CeMoMn [P-62m]; ML-r2SCAN; characteristic Debye temperature Θ 254 K
Ti6Ni5Rh [Immm]; ML-r2SCAN; characteristic Debye temperature Θ 377 K
MnCoIrGa [F-43m]; ML-r2SCAN; characteristic Debye temperature Θ 377 K
ZnHfN2 [R-3m]; ML-r2SCAN; characteristic Debye temperature Θ 412 K